A fitted model's guesses for known or invented materials

## Zr6FeAl2 on ZnO(000-1)
ML-DFT-r2SCAN results
interface energy: -4.83 J/m²

## IrO2 on a CdZnTe2(110) substrate
ML-DFT-r2SCAN results
interface energy: -0.52 J/m²

## Cd on AlGaAs2(110)
ML-DFT-r2SCAN results
interface energy: 0.63 J/m²

## VSi2 on an AlGaN2(0001) substrate
ML-DFT-r2SCAN results
interface energy: 1.90 J/m²

## WGe2 on In2AsP(110)
ML-DFT-r2SCAN results
interface energy: 1.22 J/m²

## Ta3Sn on a Ge(111) substrate
ML-DFT-r2SCAN results
interface energy: 0.68 J/m²

## MoB on 4H-SiC(0001)
ML-DFT-r2SCAN results
interface energy: 2.42 J/m²

## NiGa on a ZnS(110) substrate
ML-DFT-r2SCAN results
interface energy: 1.11 J/m²

## YSi on ZnS(110)
ML-DFT-r2SCAN results
interface energy: -1.32 J/m²

## Ba on an AlGaAs2(001) substrate
ML-DFT-r2SCAN results
interface energy: -1.98 J/m²

## Au2Ga on a GaAs(110) substrate
ML-DFT-r2SCAN results
interface energy: 0.56 J/m²

## ScAg on an α-Ga2O3(0001) substrate
ML-DFT-r2SCAN results
interface energy: -5.39 J/m²

## Lu3Si5 on diamond(001)
ML-DFT-r2SCAN results
interface energy: 3.57 J/m²

## Au3Cu on an AlN(10-10) substrate
ML-DFT-r2SCAN results
interface energy: 1.92 J/m²

## PdBi2 on an InAlP2(001) substrate
ML-DFT-r2SCAN results
interface energy: 0.71 J/m²

## La2Ni3 on a Ge(111) substrate
ML-DFT-r2SCAN results
interface energy: -1.58 J/m²